Estimates, from a fitted model

By comparison, the ML-estimated thermal conductivity of K₂MgCd₂Hg₂As₄ is 1.01 W/m·K.
OK so Ba₉Ge₃N₂ has an ML-estimated zero-frequency dielectric constant of 21.
By comparison, the ML-estimated average volume per atom of Ca₀.₉₉Zn₀.₀₁O is 13.83 Å³.
This thesis concerns Zr2Bi11Cu3, which has an ML-estimated bulk modulus of 90 GPa.
Inset: CoGeS; ML-estimated phonon thermal conductivity = 12.8 W m⁻¹ K⁻¹.
Eu2ZrI2(SO3)2 is described by an ML-estimated band gap of 1.76 eV.
Al6SnTe10 is characterized by an ML-estimated refractive index of 2.8.
The ML-estimated band gap of Ba₁.₉₆Eu₀.₀₄SmInTe₅ is generally given as 1.27 eV.
Reminder to self: ML-estimated thermal conductivity κ of Ru₂₃C₆ = 81 W/m·K.
We note that Ba₅Ge₂N₆ has an ML-estimated highest phonon frequency of 733 cm^-1.
FeRuF₆ is associated with an ML-estimated bulk modulus B of 19.4 gigapascals.
The ML-estimated fundamental gap associated with Be₂SiTe₄ is 1.3 eV.